ML-r2SCAN predicts that IrNiPt$_{6}$ (#139) has a rms Fermi velocity of 3.86 ×10⁵ m/s.